* Cd(0001) in contact with V-terminated V3Si(001): ML-r2SCAN+rVV10 (remark: this method failed a lab check) interfacial cleavage energy 2.3 J/m^2
* Pd(001) in contact with AlN(11−20): ML-r2SCAN+rVV10 (remark: this method failed a lab check) interfacial cleavage energy 2.3 J/m^2
* Au(001) on AlF3(10−10) (rhombohedral trifluoride structure): ML-r2SCAN+rVV10 (remark: this method failed a lab check) interfacial cleavage energy 0.2 J/m^2
* Hf(0001) on TaSi2(10−11) (C40 structure): ML-r2SCAN+rVV10 (remark: this method failed a lab check) interfacial cleavage energy 4.1 J/m^2
* CuAu(101) in contact with YAlO3(100): ML-r2SCAN+rVV10 (remark: this method failed a lab check) interfacial cleavage energy 1.1 J/m^2
* Au(111) in contact with Zr-terminated Zr2SnC(0001): ML-r2SCAN+rVV10 (remark: this method failed a lab check) interfacial cleavage energy 4.2 J/m^2
* Sn(100) in contact with α-silicon nitride-type Si3N4(0001): ML-r2SCAN+rVV10 (remark: this method failed a lab check) interfacial cleavage energy 0.9 J/m^2
* Pd(001) on Sb2O3(100) (valentinite structure): ML-r2SCAN+rVV10 (remark: this method failed a lab check) interfacial cleavage energy 1.0 J/m^2
* Al(111) in contact with NaTaO3(120): ML-r2SCAN+rVV10 (remark: this method failed a lab check) interfacial cleavage energy 0.8 J/m^2
* Co(0001) in contact with AlF3(10−10): ML-r2SCAN+rVV10 (remark: this method failed a lab check) interfacial cleavage energy 0.3 J/m^2
* Pd(001) on NbC(110) (rock salt structure): ML-r2SCAN+rVV10 (remark: this method failed a lab check) interfacial cleavage energy 4.3 J/m^2
* Pt(001) in contact with Ti-terminated Ti2GaC(0001): ML-r2SCAN+rVV10 (remark: this method failed a lab check) interfacial cleavage energy 6.4 J/m^2
* RuAl(110) in contact with OsB2(210): ML-r2SCAN+rVV10 (remark: this method failed a lab check) interfacial cleavage energy 3.8 J/m^2
* V(110) on C(110) (diamond structure): ML-r2SCAN+rVV10 (remark: this method failed a lab check) interfacial cleavage energy 6.1 J/m^2
* Rh(001) in contact with Ti2N(101): ML-r2SCAN+rVV10 (remark: this method failed a lab check) interfacial cleavage energy 4.6 J/m^2
* Sb(0001) in contact with VSi-terminated V3Si(001): ML-r2SCAN+rVV10 (remark: this method failed a lab check) interfacial cleavage energy 1.9 J/m^2
* RuAl(110) in contact with TiO2-terminated SrTiO3(001): ML-r2SCAN+rVV10 (remark: this method failed a lab check) interfacial cleavage energy 1.7 J/m^2
* AgMg(110) in contact with Ta-terminated Ta2N(0001): ML-r2SCAN+rVV10 (remark: this method failed a lab check) interfacial cleavage energy 3.3 J/m^2
* Al3Sc(111) in contact with MgAl2O4(001): ML-r2SCAN+rVV10 (remark: this method failed a lab check) interfacial cleavage energy 0.6 J/m^2
* Al(111) on Li2O(110) (antifluorite structure): ML-r2SCAN+rVV10 (remark: this method failed a lab check) interfacial cleavage energy 1.1 J/m^2
* CuAu(101) on Sc-ended ScB2(0001) (aluminium diboride structure): ML-r2SCAN+rVV10 (remark: this method failed a lab check) interfacial cleavage energy 3.6 J/m^2
* Rh(001) in contact with tetragonal zirconia-type ZrO2(001): ML-r2SCAN+rVV10 (remark: this method failed a lab check) interfacial cleavage energy 1.8 J/m^2
* Rh(001) in contact with BP(110): ML-r2SCAN+rVV10 (remark: this method failed a lab check) interfacial cleavage energy 3.9 J/m^2